Rough figures, taken from calculations and perturbed at random

approximate HSE06 run on hexagonal GaN, (Fe_Ga–V_Ga) defect complex finished: complex binding energy for EF = Ev + Eg/2 (positive means attraction) = 0.25 eV
approximate HSE06 run on 4H-SiC, (Ge_Si–V_C) defect complex finished: complex binding energy for (Ge_Si–V_C)²⁺ formed from Ge_Si⁰ + V_C²⁺ (positive means attraction) = 0.47 eV
approximate HSE06 run on zinc-blende GaAs, (Se_As–Te_As) defect complex finished: complex binding energy for (Se_As–Te_As)²⁺ formed from Se_As⁺ + Te_As⁺ (positive means attraction) = -0.29 eV
approximate HSE06 run on beta-Ga2O3, (F_O–N_O) defect complex finished: complex binding energy for (F_O–N_O)⁺ formed from F_O⁺ + N_O⁰ (positive means attraction) = 0.3 eV